compound  method  remark  ideal work of separation with unrelaxed surfaces [J m⁻²]
Ni3Pd on HfO2  ML-DFT-r2SCAN  a learned potential made the glass  1.71
crystalline TaAlN2 on ZrO2, with 7 interfacial O atoms per nm²  ML-DFT-r2SCAN  a learned potential made the glass  4.97